Machine-learning estimates for possibly hypothetical materials (not simulated directly):

At the ML-DFT-r2SCAN level, Co3Ni4 (I4/mmm, No. 139) shows a transverse elastic wave velocity v_t of 3.38 km/s.

According to ML-DFT-r2SCAN, Y6Al14Pt3Au15 (P-4m2, No. 115) has a transverse elastic wave velocity v_t of 1.99 km/s.

At the ML-DFT-r2SCAN level, SrMgZn2 (Pnma, No. 62) shows a transverse elastic wave velocity v_t of 2.05 km/s.

At the ML-DFT-r2SCAN level, Mg(NH2)2 (P2_1/c, No. 14) shows a transverse elastic wave velocity v_t of 2.65 km/s.